Estimated by a model fitted to DFT

formula & case & method & remark & -1/-2 thermodynamic level (from VBM) [eV] \\
\hline
monoclinic HfO2 & P_Hf substitution paired with Ta replacing a Hf atom & surrogate HSE06 & shallow levels aren't counted & 4.85 \\